Approximate values: calculated results with some random noise added.

Estimated impurity energy at the interface relative to the Si interior for Bi replacing Ge or Si at the interface between Si0.5Ge0.5 and the Si(001) substrate (areal density 1.69 × 10¹⁴ cm⁻²) (remark: the alloy is an ordered stand-in) (approximate r²SCAN): 0.00 eV.
For substitutional Be on the Ga site at the InAs/GaSb(001) interface (areal density 1.33 × 10¹⁴ cm⁻²), we find the approximate HSE interface segregation energy with respect to a bulk-like site in GaSb to be about -0.1 eV.
Result for the Ru host with C solute at T = 400 K, approximate r²SCAN level, E_seg,min: -1.8 eV.
The short answer is that the approximate HSE06+SOC CBM of ZnS0.6875Se0.3125 relative to ZnS0.4375Se0.5625 for the ZnSSe (56.25% Se)/ZnSSe (31.25% Se) heterojunction, coherently strained to (001)-oriented ZnS0.4375Se0.5625 is about -0.03 eV.
The approximate r2SCAN with HSE06 band edges functional places the p-type SBH for the InBi/AlGaN2(10-10) interface (remark: this method failed its lab check) at about 2.76 eV.
In this work, the trap depth Ec − Et (2+/0) for V_Te–V_Te in cadmium telluride (CdTe) at the approximate HSE level is about 0.55 eV.
The approximate r²SCAN number for the ΔE vs. main interface site (Si site, Si interior) of Mg incorporated on Ge or Si sites at the boundary between the Ge layer and the underlying Si(001) (areal density 1.69 × 10¹⁴ cm⁻²) is 1.00 eV.
Using approximate HSE, we find that the impurity energy at the interface relative to the Si interior for Sn incorporated on Ge or Si sites at the boundary between the Ge layer and the underlying Si(110) (areal density 1.59 × 10¹⁴ cm⁻²) is about 0.03 eV.
The approximate PBE0 number for the pairing energy for C_O[3+] + In_Ga[0] ⇌ (C_O-In_Ga)[3+] (isolated defects minus complex) of C_O–In_Ga in beta-Ga2O3 is -0.28 eV.
Approximate r²SCAN puts the upper-bound estimate of the three-dimensional migration energy barrier for vacancy-assisted diffusion of substitutional Ga on Si sites in SiC (P6_3mc, 4H, q = -2, unpaired electrons: 3) (remark: The lowest form has the vacancy as far from the guest as the definition allows, so they may repel, and be kept together only by the definition; At the lowest form or the saddle a carrier is only weakly bound, and spreads over much of the supercell; If the spin changes on the way, to 1 unpaired electrons, the barrier in r2SCAN could be as low as 3.64 eV; If the spin changes on the way, to 1 unpaired electrons, the barrier in HSE06 could be as low as 3.52 eV) at 4.4 eV.
The CBM of In0.1875Al0.75Ga0.0625As relative to Al0.6875Ga0.3125P for Al0.6875Ga0.3125P/In0.1875Al0.75Ga0.0625As on AlAs0.4375P0.5625(110), according to approximate HSE06+SOC, is -0.29 eV.
Using approximate HSE, we find that the pairing energy for neutral defects (isolated defects minus complex) for Zn_Ga–V_In in indium gallium zinc oxide (InGaZnO4) (P2/m, ordered alloy structure) (remark: Zn_Ga–v_In(0) can rearrange into a lower defect; the host may rearrange around Zn_Ga–v_In(0); Zn_Ga–v_In can rearrange into a lower defect; the host may rearrange around v_In(0)) is about 0.6 eV.
Based on approximate HSE, the band offset shift (Al0.5Ga0.5As − GaAs) for Cl_i at the Al0.5Ga0.5As/GaAs(001) heterointerface (areal density 1.56 × 10¹⁴ cm⁻²) is estimated at about 0.1 eV.
Next is B_C–N_C in 3C-SiC (F-43m), where approximate HSE puts the pairing energy for neutral defects (isolated defects minus complex) at about 1.9 eV.
Next is the In0.5Al0.5As0.375P0.625/GaAs heterojunction, coherently strained to (001)-oriented AlAs0.5625P0.4375, where approximate HSE06+SOC puts the CBM of GaAs relative to In0.5Al0.5As0.375P0.625 at about 0.08 eV.
In approximate r²SCAN, the metastable trap level Et − Ev (0/−) associated with La_Zr–P_Si in zircon (ZrSiO4) is 5.2 eV.
Note that the approximate r²SCAN pairing energy for Be_Si[2−] + Ti_Si[0] ⇌ (Be_Si-Ti_Si)[2−] (isolated defects minus complex) for Be_Si–Ti_Si in 4H-SiC is 0.37 eV.
